# Estimates from a network trained on simulations for materials that may not exist (not calculations)

[an ML model of a dielectric-dependent hybrid+SOC] Ba₀.₅Pb₀.₅Hf₀.₇₅Sn₀.₂₅O₃/KTaO₃, pseudomorphic on GdScO₃(001) (remark: this method failed a lab check): electron barrier from the first layer into the second = -1.1 eV
[an ML model of a dielectric-dependent hybrid+SOC] BiAl₀.₂₅Sc₀.₇₅O₃/SrZr₀.₂₅Sn₀.₇₅O₃, pseudomorphic on NaSbO₃(001) (remark: this method failed a lab check): electron barrier from the first layer into the second = 0.8 eV
[an ML model of a dielectric-dependent hybrid+SOC] SrZr₀.₅Sn₀.₅O₃/KTa₀.₅Sb₀.₅O₃, pseudomorphic on CaZrO₃(001) (remark: this method failed a lab check): electron barrier from the first layer into the second = -1.8 eV
[an ML model of a dielectric-dependent hybrid+SOC] Sr₀.₅Pb₀.₅HfO₃/LaGa₀.₅In₀.₅O₃, pseudomorphic on YScO₃(001) (remark: this method failed a lab check): electron barrier from the first layer into the second = 0.6 eV
[an ML model of a dielectric-dependent hybrid+SOC] β-Al₂O₃/β-Al₁.₂₅In₀.₅Ga₀.₂₅O₃, pseudomorphic on β-Al₀.₂₅In₀.₂₅Ga₁.₅O₃(010) (remark: this method failed a lab check): electron barrier from the first layer into the second = -1.5 eV
[an ML model of a dielectric-dependent hybrid+SOC] Ba₀.₅Ca₀.₅Hf₀.₂₅Ti₀.₇₅O₃/La₀.₅Y₀.₅ScO₃, pseudomorphic on LaGaO₃(001) (remark: this method failed a lab check): electron barrier from the first layer into the second = 2.8 eV
[an ML model of a dielectric-dependent hybrid+SOC] PbZr₀.₂₅Ge₀.₇₅O₃/SrTiO₃, pseudomorphic on AgSbO₃(001) (remark: this method failed a lab check): electron barrier from the first layer into the second = -0.3 eV
[an ML model of a dielectric-dependent hybrid+SOC] PbZr₀.₇₅Sn₀.₂₅O₃/LaScO₃, pseudomorphic on GdScO₃(001) (remark: this method failed a lab check): electron barrier from the first layer into the second = 2.3 eV
[an ML model of a dielectric-dependent hybrid+SOC] Ba₀.₅Pb₀.₅TiO₃/Sr₀.₅Ca₀.₅ZrO₃, pseudomorphic on KTaO₃(001) (remark: this method failed a lab check): electron barrier from the first layer into the second = 2.1 eV
[an ML model of a dielectric-dependent hybrid+SOC] PbTiO₃/LaAlO₃, pseudomorphic on SrTiO₃(001) (remark: this method failed a lab check): electron barrier from the first layer into the second = 1.9 eV
[an ML model of a dielectric-dependent hybrid+SOC] PbZr₀.₂₅Ge₀.₇₅O₃/SrSnO₃, pseudomorphic on KSbO₃(001) (remark: this method failed a lab check): electron barrier from the first layer into the second = 0.1 eV
[an ML model of a dielectric-dependent hybrid+SOC] Sr₀.₅Pb₀.₅HfO₃/BaHf₀.₇₅Ge₀.₂₅O₃, pseudomorphic on LaScO₃(001) (remark: this method failed a lab check): electron barrier from the first layer into the second = 0.6 eV
[an ML model of a dielectric-dependent hybrid+SOC] β-In₀.₂₅Ga₁.₇₅O₃/β-Al₁.₅In₀.₅O₃, pseudomorphic on β-Ga₂O₃(001) (remark: this method failed a lab check): electron barrier from the first layer into the second = 1.0 eV
[an ML model of a dielectric-dependent hybrid+SOC] LaScO₃/CaZr₀.₂₅Sn₀.₇₅O₃, pseudomorphic on SrTiO₃(001) (remark: this method failed a lab check): electron barrier from the first layer into the second = -1.2 eV
[an ML model of a dielectric-dependent hybrid+SOC] Ba0.5Pb0.5HfO3/PbSnO3 on La0.5Y0.5LuO3(001) (remark: this method failed a lab check): electron barrier from the first layer into the second = -1.3 eV
[an ML model of a dielectric-dependent hybrid+SOC] Ba₀.₅Ca₀.₅HfO₃/KNbO₃, pseudomorphic on NaTaO₃(001) (remark: this method failed a lab check): electron barrier from the first layer into the second = -2.8 eV